| Formula | Space group | Case | Functional | Remark | Result |
|---|---|---|---|---|---|
| Y2Rh2Sn | Immm, no. 71 | neutral V_Y defect, under yttrium-rich conditions | ML-r2SCAN | - | formation energy 3.14 eV |
| antiperovskite Sr3GeO | Pnma, no. 62 | La_Sr defect, at the defect's most favorable μ limit | ML-r2SCAN+rVV10 with HSE06 band edges | further charges may be stable | formation energy with Fermi level in mid gap 0.13 eV |
| C12H9Br2IN2Zn | P-1, no. 2 | - | ML-r2SCAN | - | electronic permittivity by r2SCAN 3.34 |
| Sr5Ru2O10 | P63/mmc, no. 194 | - | ML-r2SCAN | - | bulk modulus 98 GPa |
| Sr2SiSe4 | Pnma, no. 62 | - | an ML model of an optimally tuned hybrid with spin-orbit coupling | - | predicted band gap 4.31 eV |
| Pd2Y | Pnma, no. 62 | (101) surface | ML-r2SCAN | - | surface energy 1.35 J/m² |
| wolframite nickel tungstate | - | Ni–W antisite pair, charge: 0 | ML-r2SCAN | - | energy to exchange two nearby atoms 3.92 eV |
| NaCo2O4 | I41/amd | - | ML-HSE06 | - | electronic permittivity 5.28 |
| V3Pd on GaP(001) | - | - | ML-r2SCAN | - | interface energy 0.17 J/m² |
| non-crystalline Si0.57Ti0.43O1.455N0.364 | - | - | an ML model of a learned potential | - | density 3.07 g/cm³ |
| lutetium oxychloride | Pmmn, no. 59 | - | ML-r2SCAN | - | electronic permittivity by r2SCAN 3.32 |
| non-crystalline (Nb2O5)0.79(Al2O3)0.21 | - | - | ML-r2SCAN+rVV10 | a learned potential made the glass | density 4.05 g/cm³ |